Values estimated by a neural network (not simulated directly).

When the (100) facet of gadolinium titanium oxide Gd3TiO7 [P-1, triclinic] (from the bulk band edges) is calculated with ML-r²SCAN, the VBM depth below vacuum is 5.26 eV.